Estimated by a model fitted to DFT

surrogate r2SCAN+rVV10 gives PdHg(110) on a GaSe(0001) (P6_3/mmc) substrate (remark: this method failed a lab check: work of separation) an interfacial work of separation of 0.45 J/m2.

surrogate r2SCAN+rVV10 predicts that P63mc Ru7B3(0001) on Pm-3m LaCd(100) has an interfacial work of separation of 3.98 J/m2.

surrogate r2SCAN+rVV10 gives FeSn(10-10) on a Ta2Te3(20-1) substrate an interfacial work of separation of 0.65 J/m2.

surrogate r2SCAN+rVV10 gives Yb(111) on a body-centered cubic W(111) substrate an interfacial work of separation of 2.67 J/m2.